Properties predicted by machine learning (not first-principles results):

At the ML-r2SCAN+rVV10 with HSE06 band edges level, Al(111) on K-ended KMgF3(001) (cubic perovskite structure) shows a barrier height ΦBn of 3.66 eV.
At the ML-r2SCAN+rVV10 with HSE06 band edges level, Al(111) on KBr(001) (rock salt structure) shows a barrier height ΦBn of 2.39 eV.
At the ML-r2SCAN+rVV10 with HSE06 band edges level, Co(0001) on Ta2O5(100) (B-type pentoxide structure) shows a barrier height ΦBn of 0.98 eV.
At the ML-r2SCAN+rVV10 with HSE06 band edges level, La(111) on Ta2O5(111) (B-type pentoxide structure) shows a barrier height ΦBn of 0.53 eV.
At the ML-r2SCAN+rVV10 with HSE06 band edges level, Al(111) bonded to β-YF3-type YF₃(001) shows a barrier height ΦBn of 3.35 eV.
At the ML-r2SCAN+rVV10 with HSE06 band edges level, Mo(110) on ZnTiO3(10−14) (ilmenite structure) shows a barrier height ΦBn of 1.12 eV.
According to ML-r2SCAN+rVV10 with HSE06 band edges, Na(110) on SiO2(100) (rutile structure) has a barrier height ΦBn of 1.19 eV.
At the ML-r2SCAN+rVV10 with HSE06 band edges level, Cd(0001) bonded to rutile-type MgF₂(101) shows a barrier height ΦBn of 2.63 eV.
According to ML-r2SCAN+rVV10 with HSE06 band edges, Cu₃Au(111) bonded to Hf-ended orthorhombic perovskite-type SrHfO₃(010) has a barrier height ΦBn of 2.70 eV.
At the ML-r2SCAN+rVV10 with HSE06 band edges level, Cu₃Au(111) bonded to Mg-ended cubic perovskite-type KMgF₃(001) shows a barrier height ΦBn of 4.85 eV.
At the ML-r2SCAN+rVV10 with HSE06 band edges level, Bi(0001) bonded to spinel-type ZnAl₂O₄(001) shows a barrier height ΦBn of 2.68 eV.
According to ML-r2SCAN+rVV10 with HSE06 band edges, Au(001) bonded to shcherbinaite-type V₂O₅(001) has a barrier height ΦBn of 0.55 eV.